Estimates, from a fitted model

Columns: ML-estimated transverse sound velocity [km·s⁻¹]; ML-estimated CTE [10⁻⁶/K]; ML-estimated heat of formation [eV/atom]
V0.9SiF2.1: 3.27, 13.8, -2.35
Mn2Fe1.06Co0.94P2: 3.66, 13.5, -0.58
Zr0.45Sn0.55: 2.73, 11.1, -0.66
Ti0.37Zr0.63O2: 4.17, 7.6, -3.57
LuCu0.05Ni0.95As: 2.47, 12.0, -1.02
Al0.92Ga0.08F3: 4.34, 20.7, -3.87
ZrNiBi: 2.24, 11.6, -0.48
Ni4Sb5.45Sn6.55: 2.32, 13.7, -0.23
trigonal BePd10P3 (P-3m1, no. 164): 2.07, 13.6, -0.53
Mg2Si0.352Ge0.088Sn0.55Sb0.01: 3.50, 14.8, -0.27
OMoGe: 3.45, 8.8, -1.02
Sc2Cd3Si3O12: 3.57, 6.7, -2.85
F2: 1.38, 44.1, -0.22
Tm0.94Ce0.06: 1.73, 11.7, -0.06
ZnSb2Te3Se: 1.73, 16.4, -0.27
Na6Ba2Ga4Se11: 1.86, 17.7, -1.29
Ba2BS: 1.95, 14.7, -1.21
Nb0.64Ti0.36FeSb: 3.11, 9.3, -0.39
orthorhombic Ru2B (Fddd, no. 70): 3.41, 8.2, -0.15
BeLa2O4: 3.18, 11.1, -3.54
Bi3Rh8: 2.13, 11.1, -0.09